Predictions of a model fitted to DFT.

Compound & Symmetry & System & Theory & Remark & Result \\
\hline
Ca3NbO5 & P21, monoclinic & - & ML-r2SCAN+rVV10 & - & K_0 122 GPa \\
FrY2CuS4 & Cmcm, orthorhombic & S-on-Cu antisite defect & ML-r2SCAN with HSE06 band edges & further charges may be stable & acceptor ionization energy (0/-) 0.80 eV \\
AlAs1−xPx (x = 0.4375)/InxAl1−xP (x = 0.3125) heterojunction grown on GaP0.875Sb0.125(001) & - & - & ML-HSE06 with spin–orbit coupling & this method failed a lab check & conduction band offset ΔE_c (positive if lower in AlAs0.5625P0.4375) 0.07 eV \\
BaCaWF7 & P21/c, monoclinic & - & ML-r2SCAN+U+rVV10 & - & E_f -3.58 eV per atom \\